Approximate values: calculated results with some random noise added.

For the N_P-Zn_In complex in zincblende indium phosphide (remark: at or just beyond a band edge in HSE06), the acceptor ionization energy (0/-1) expected from approximate HSE06 hybrid DFT is -0.06 eV.
Question: For the P_N-N_i complex in wurtzite gallium nitride (remark: P_N–N_i(+3) has rearranged away from the named sites), what is the (+3/+1) defect level above the top of the valence band in approximate HSE06 hybrid DFT? Answer: 1.89 eV.
What does approximate PBE0 give for the (+2/0) defect level above the top of the valence band of the N_O-F_i complex in m-hafnium oxide (remark: N_O–F_i(+2) can rearrange into a lower defect; the host may rearrange around N_O–F_i(+2); N_O–F_i(0) can rearrange into a lower defect; N_O–F_i can rearrange into a lower defect)? 2.96 eV.
For a system consisting of the V_B-H_i complex in hexagonal boron nitride, the approximate PBE0 acceptor ionization energy (0/-1) is about 1.89 eV.
As for the C_O-Ti_Al complex in α-alumina (R-3c) (remark: C_O–Ti_Al(+7) may not be converged; C_O–Ti_Al(+5) may not be converged; the host may rearrange around C_O–Ti_Al(+7)), the (+7/+5) defect level above the top of the valence band with approximate HSE06 hybrid DFT comes out at 0.90 eV.
For the C_N-S_N complex in wurtzite aluminum nitride, approximate r2SCAN meta-GGA gives the (+2/+1) defect level above the top of the valence band as about -0.5 eV.
Modelling Ti on Hf's site in HfSiO4 (I41/amd) with approximate HSE06 hybrid DFT, one finds that the acceptor ionization energy (0/-1) is 3.32 eV.
With the approximate PBE0 functional, the (+1/-1) defect level above the top of the valence band for Si on Hf's site next to Ta on Hf's site in HfO2 (Pca21) works out to about 4.90 eV.
The (-5/-6) defect level above the top of the valence band that approximate HSE06 hybrid DFT assigns to Sr on Hf's site next to Ta on Hf's site in HfO2 (Pca21) (remark: some electrons of Sr_Hf–Ta_Hf(-5) may be the host's own; Sr_Hf–Ta_Hf(-5) may not be converged; some electrons of Sr_Hf–Ta_Hf(-6) may be the host's own; Sr_Hf–Ta_Hf(-6) may not be converged) is about 5.99 eV.
